ML estimates for possibly hypothetical materials

Be<sub>4</sub>BPS<sub>4</sub> in Pmn2<sub>1</sub>, no. 31; ML-hybrid DFT (HSE06); estimated bandgap energy 3.2 eV
NaB3O2P2 in P21/m; ML-hybrid DFT (HSE06); estimated bandgap energy 2.4 eV
Lu4SiS3 in Pm-3m; ML-hybrid DFT (HSE06); estimated bandgap energy 0.0 eV
Rb4SrVIr2O10 in P1; ML-hybrid DFT (HSE06); estimated bandgap energy 1.5 eV
Mn<sub>2</sub>Nb<sub>2</sub>V<sub>4</sub>TcO<sub>14</sub> in R-3, no. 148; ML-hybrid DFT (HSE06); estimated bandgap energy 2.1 eV
Mg<sub>2</sub>PoBr<sub>2</sub> in R-3m, no. 166; ML-HSE06+D3; estimated bandgap energy 1.8 eV
Ba<sub>5</sub>BiMo<sub>4</sub>O<sub>8</sub>F<sub>21</sub> in P1, no. 1; ML-hybrid DFT (HSE06); estimated bandgap energy 4.8 eV
C<sub>38</sub>H<sub>32</sub>As<sub>2</sub> in C2, no. 5; ML-GW (G₀W₀@r2SCAN); estimated bandgap energy 5.2 eV
AlVO4 in P42mc; ML-hybrid DFT (HSE06); estimated bandgap energy 2.4 eV
Ba<sub>3</sub>SiAg<sub>5</sub>Te<sub>3</sub>S<sub>5</sub> in Cmcm, no. 63; ML-hybrid DFT (HSE06); estimated bandgap energy 0.0 eV
Ti<sub>7</sub>Al<sub>7</sub>Cr<sub>3</sub>Cu in P6/mmm, no. 191; ML-hybrid DFT (HSE06); estimated bandgap energy 0.0 eV
ordered Cs<sub>0.5</sub>K<sub>1.5</sub>AgAs in Pm, no. 6; ML-hybrid DFT (HSE06); estimated bandgap energy 1.7 eV
Tl<sub>2</sub>CoW<sub>2</sub>O<sub>8</sub> in P-1, no. 2; ML-hybrid DFT (HSE06); estimated bandgap energy 3.5 eV
AgAuSiSe<sub>3</sub> in Cc, no. 9; ML-hybrid DFT (HSE06); estimated bandgap energy 2.1 eV
NaGe<sub>3</sub>P<sub>3</sub> in Pmc2<sub>1</sub>, no. 26; ML-hybrid DFT (HSE06); estimated bandgap energy 1.8 eV
C9H12CuN4Te4 in P-1; ML-hybrid DFT (HSE06); estimated bandgap energy 1.0 eV